These calculated values have been blurred a little, so none is exact

approximate DFT-HSE06 run on wurtzite gallium(III) nitride (space group P6_3mc, hexagonal), Mn_Ga–Ca_Ga finished: transition level ε(−/2−) measured from the VBM = 2.69 eV
approximate DFT-HSE06 run on 2H-WS2 (space group P63/mmc), vacancy of S next to interstitial H finished: transition level ε(0/−) measured from the VBM = 1.07 eV
approximate DFT-HSE06 run on alpha-Al2O3 (space group R-3c), vacancy of Al next to interstitial H (remark: the host may rearrange around v_Al–H_i(+2); the host may rearrange around v_Al–H_i(+1)) finished: transition level ε(2+/+) measured from the VBM = 0.59 eV
approximate DFT-HSE06 run on zinc-blende aluminium arsenide (space group F-43m, cubic), v_Al–Te_As finished: transition level ε(+/0) measured from the VBM = -0.26 eV
approximate DFT-HSE06 run on β-gallia, Li_Ga–F_O finished: transition level ε(2+/+) measured from the VBM = 0.24 eV
approximate DFT-HSE06 run on wurtzite zinc(II) oxide (space group P6_3mc, hexagonal), Sn_Zn–Ga_Zn finished: transition level ε(3+/+) measured from the VBM = 2.22 eV
approximate DFT-HSE06 run on wurtzite aluminium nitride, v_N–Li_Al finished: transition level ε(+/0) measured from the VBM = 2.14 eV
approximate DFT-HSE06 run on tetragonal strontium titanium oxide, v_O–Fe_Ti (remark: sensitive to the host's soft mode; the perfect host can distort, which the reference lacks) finished: transition level ε(4+/3+) measured from the VBM = 0.92 eV
approximate DFT-HSE06 run on cubic gallium(III) arsenide, v_As–Si_Ga (remark: Si_Ga–v_As can rearrange into a lower defect) finished: transition level ε(2+/0) measured from the VBM = 0.31 eV
approximate DFT-HSE06 run on alpha-quartz SiO2 (space group P3221), Sn on Si's site next to interstitial Na (remark: the host may rearrange around Sn_Si–Na_i(-1)) finished: transition level ε(0/−) measured from the VBM = 4.74 eV
approximate DFT-HSE06 run on monoclinic zirconium oxide (space group P2_1/c, monoclinic), Mg_Zr–Hf_Zr (remark: the host may rearrange around Hf_Zr–Mg_Zr(+1)) finished: transition level ε(+/0) measured from the VBM = 0.92 eV